These calculated values have been blurred a little, so none is exact

1. WC-type tantalum nitride, H hopping between interstitial positions: approximate r2SCAN migration energy (Em) parallel to [0 0 1] 1.51 eV
2. zinc-blende gallium phosphide, vanadium hopping between interstitial positions, neutral, unpaired electrons: 5: approximate HSE06 migration barrier for 3D diffusion 0.81 eV
3. Al (Fm-3m), O migration by the interstitial mechanism, fcc: approximate r2SCAN migration barrier for 3D diffusion 1.39 eV
4. diamond-cubic silicon, Zn hopping between interstitial positions, +2 charge state: approximate r2SCAN migration barrier for 3D diffusion 0.43 eV
5. monoclinic hafnium oxide, P hopping between interstitial positions, -1 charge state: approximate r2SCAN migration barrier within the (1 0 0) plane 1.69 eV
6. ordered zinc-blende In0.5Ga0.5As, Zr hopping between interstitial positions, +2 charge state: approximate HSE06 migration barrier within the (0 0 1) plane 1.58 eV
7. Ru (P63/mmc), Ga migration by the vacancy mechanism, hcp, on Ru's site, paired with a vacancy of Ru: approximate r2SCAN migration barrier for 3D diffusion 2.07 eV
8. tetragonal zirconia, Va_Zr-mediated La_Zr diffusion, -5 charge state: approximate r2SCAN (remark: r2SCAN's barrier changed by -3.96 eV from the smaller supercell to the larger, so it may not be converged in the cell's size; With this defect the whole of the smaller supercell can distort from the tetragonal structure, and fall in r2SCAN by 1.0 eV; The lowest form's or the saddle's largest moves, in the smaller cell and then in HSE06, add up to over 0.8 Å, so HSE06's value is less sure) migration barrier for 3D diffusion 3.38 eV
9. YF3 (Pnma), Hf migration by the interstitial mechanism, orthorhombic, charge +4: approximate r2SCAN (remark: The lowest form's or the saddle's largest moves, in the smaller cell and then in HSE06, add up to over 0.8 Å, so HSE06's value is less sure) migration energy (Em) parallel to [0 1 0] 1.84 eV
10. rhombohedral yttrium oxyfluoride, Fe hopping between interstitial positions, +1 charge state, unpaired electrons: 3: approximate HSE06 migration barrier within the (0 0 1) plane 2.52 eV
11. Y2O3 (Ia-3), Au migration by the interstitial mechanism, bixbyite, charge +1: approximate HSE06 migration barrier for 3D diffusion 1.23 eV
12. ZnTe (F-43m), Mg migration by the vacancy mechanism, zinc-blende, on Zn's site, paired with a vacancy of Zn, charge -2: approximate r2SCAN migration barrier for 3D diffusion 1.59 eV
13. rock-salt magnesium oxide, Va_O-mediated S_O diffusion, neutral: approximate r2SCAN migration barrier for 3D diffusion 5.05 eV
14. zinc-blende ZnSe, In hopping between interstitial positions, +1 charge state: approximate HSE06 migration barrier for 3D diffusion 0.18 eV
15. GeO2 (P3121), P migration by the interstitial mechanism, α-quartz, charge +5: approximate r2SCAN migration energy (Em) parallel to [0 0 1] 2.35 eV
16. zinc-blende boron nitride, Va_B-mediated Ga_B diffusion, -3 charge state: approximate HSE06 migration barrier for 3D diffusion 3.73 eV
17. diamond-cubic carbon, Ge hopping between interstitial positions, neutral, unpaired electrons: 2: approximate HSE06 (remark: If the spin changes on the way, to 0 unpaired electrons, the barrier in r2SCAN could be as low as 7.22 eV, or lower if opposite spins part; If the spin changes on the way, to 0 unpaired electrons, the barrier in HSE06 could be as low as 7.20 eV, or lower if opposite spins part) migration barrier for 3D diffusion 8.41 eV
18. BeO (P63mc), Ge migration by the interstitial mechanism, wurtzite, charge 0: approximate r2SCAN migration barrier within the (0 0 1) plane 0.15 eV
19. In2O3 (Ia-3), F migration by the interstitial mechanism, bixbyite, charge -1: approximate r2SCAN migration barrier for 3D diffusion 1.85 eV
20. GaSb (F-43m), Cu migration by the interstitial mechanism, zinc-blende, charge +1: approximate r2SCAN migration barrier for 3D diffusion 0.16 eV